Estimates for ideal, clean interfaces

cubic Au (111) on a hexagonal MoC (10-10) substrate by estimated r2SCAN+rVV10 -> work of separation 2.42 J/m²
cubic ZrW2 (100) on a tetragonal YSi2 (001) substrate by estimated r2SCAN+rVV10 -> work of separation 4.24 J/m²
orthorhombic CaAg (001) on an orthorhombic ZrGe2 (010) substrate by estimated r2SCAN+rVV10 -> work of separation 2.27 J/m²
Pnma NiSi(001) on P-3m1 SnSe2(0001) by estimated r2SCAN+rVV10 (remark: this method failed a lab check: work of separation) -> work of separation 1.11 J/m²